A fitted model's guesses for real and hypothetical materials (not first-principles results)

| Formula | Space group | System | Functional | Percent of lattice heat conduction due to interband phonon tunneling |
|---|---|---|---|---|
| Sr2PrInSe5 | Cmc21 | at a temperature of 300 K | ML-r2SCAN+rVV10 | 13.2 |
| Ca3YScO6 | P21/c | at a temperature of 300 K | ML-r2SCAN meta-GGA | 26.5 |
| YHfScCrO8 | Cmmm | at a temperature of 300 K | ML-r2SCAN meta-GGA | 16.2 |
| Ba2SnAs2P12 | P63/mmc | at 300 K | ML-r2SCAN+rVV10 | 6.0 |
| La5Gd6Y5O24 | Cm | at a temperature of 300 K | ML-r2SCAN meta-GGA | 11.0 |
| Ac2S3 (actinium(III) sulfide) | Pnma | at a temperature of 300 K | ML-r2SCAN meta-GGA | 7.5 |
| MnSb2O5 | Pnma | at a temperature of 300 K | ML-r2SCAN+U | 24.3 |
| CdAs2O6 (cadmium metaarsenate) | P-31m | at a temperature of 300 K | ML-r2SCAN meta-GGA | 1.9 |